Surrogate-model predictions

estimated HSE06 gives Cu occupying one Hf site adjacent to substitutional La on the Hf site in polar orthorhombic HfO2 an energy released by the reaction Cu_Hf(0) + La_Hf(0) → Cu_Hf–La_Hf(0) of 1.35 eV.
ML-HSE06 predicts that the nearest-neighbour pair of Si at a site normally held by C and Se occupying one Si site in 4H-SiC has a defect-pair binding energy for Se_Si(+2) + Si_C(0) → Se_Si–Si_C(+2) of 0.98 eV.
estimated HSE06 gives a complex of nitrogen substituting for oxygen and a sodium atom occupying a gallium site in beta-Ga2O3 (space group C2/m) a binding energy (positive if they attract) (Fermi level at mid-gap) of 0.61 eV.